Estimated by a model fitted to DFT

## 4H-SiC, interstitial Na and F occupying one C site side by side
ML-predicted HSE06 results
association energy for F_C(+2) + Na_i(+1) → F_C–Na_i(+3): -0.34 eV

## molybdenite (MoS2) in P63/mmc, N_S-V_Mo complex
ML-predicted HSE06 results
binding energy of the pair in charge state -2: -0.14 eV